Estimates, from a fitted model

For each compound: ML-estimated rigidity modulus [GPa]; ML-estimated coefficient of thermal conductivity [W m⁻¹ K⁻¹]; ML-estimated volume per atom [Å³]; ML-estimated formation enthalpy [eV/atom]; ML-estimated melting temperature [K]
Ca₁.₇₉Y₀.₀₃F₁.₂₁ | 21.1 10 22 -2.50 1273
HgTe₀.₉₆Se₀.₀₄ | 14.4 1.2 33 -0.16 904
CdH₂ | 14.5 3.7 12.4 0.17 452
Ti₃Al₁.₀₄₅Ru₀.₀₅₅C₁.₈ [P6₃/mmc] | 123 30 13.0 -0.82 2366
HfMoPd | 66 25 17.1 -0.42 1963
Nd₂Si₄O₁₁ | 48.4 2.3 13.0 -3.41 1638
FeAg | 42.1 52 14.9 0.25 1327
Bi₀.₁₇Sb₁.₈₃S₃ | 16.9 0.9 24 -0.28 838
OCo2 | 45.2 19 10.4 -0.69 1550
AlFe₂Cl₉ | 7.7 1.6 25 -1.31 498
Zr₂AlN | 99 28 16.0 -1.22 2371
TaAl₂ [Fd3̄m] | 91 21 16.0 -0.27 1988
ScTiMo | 36.3 17 18.8 -0.10 1648
Bi₂.₉₂₅Ca₀.₀₈₁Mg₀.₀₆₉Al₁.₉Si₁.₂Se₁.₈O₁₂ | 40.5 1.4 13.5 -1.99 1230
NaFeAs₂O₇ | 38.1 3.9 12.6 -1.65 1148
CoSnGe | 65 37 16.4 -0.12 1084